Surrogate-model predictions

tetragonal YSi2(103)/tetragonal TaP(103) by ML-predicted r2SCAN+rVV10 => work of separation 1.98 J/m²
rhombohedral Zr3O(10-11)/orthorhombic NiGe(011) by ML-predicted r2SCAN+rVV10 => work of separation 3.38 J/m²